Estimates for ideal, clean interfaces

Task: estimate the surrogate r²SCAN+rVV10 result for the AgMg(110)/lithiophosphate-type Li3PO4(110) interface (remark: this method failed a lab check: a work of adhesion's change between two substrates).
Answer: work of interfacial separation per unit area 0.57 J/m2

Q: What does surrogate r²SCAN+rVV10 give for Ag2GeS3(100) [Cmc2_1] on AlInN2(010) [Pmc2_1] [wurtzite (10-10)]?
A: The interface separation energy is 0.86 J/m2.